ML estimates for materials that may not exist.

Crystal	Space group	System	Method	Remark	Transition level above valence band (0/-1) [eV]
Sr₇SiN₆	Pbcn, orthorhombic	C incorporated on the N sublattice (C_N)	ML-HSE06 hybrid DFT	further charges may be stable	1.4
scandium borate	R3̄c, rhombohedral	Ga incorporated on the Sc sublattice (Ga_Sc)	ML-HSE06 hybrid DFT	further charges may be stable	5.6
Lu₁₆Bi₁₅IrO₄₈	R3, rhombohedral	vacancy on the Lu sublattice (V_Lu)	ML-HSE06 hybrid DFT	further charges may be stable	0.6
NaAgZrS₃	P2₁/m, monoclinic	Cl incorporated on the S sublattice (Cl_S)	ML-HSE06 hybrid DFT	further charges may be stable	1.7
AlAs	F-43m	C on As's site	ML-r2SCAN with HSE06 band edges	further charges may be stable	0.1
barytocalcite Ba₀.₅Ca₀.₅CO₃	-	La incorporated on the Ba sublattice (La_Ba)	ML-r2SCAN with HSE06 band edges	further charges may be stable	5.1
AgFeSbS₃	P2₁2₁2₁, orthorhombic	Ag on the Fe site (Ag_Fe)	ML-HSE06 hybrid DFT	further charges may be stable	0.6
ordered MgSn₀.₅Ge₀.₅N₂	Pmn2₁, orthorhombic	Ga incorporated on the Sn sublattice (Ga_Sn)	ML-r2SCAN with HSE06 band edges	further charges may be stable	0.9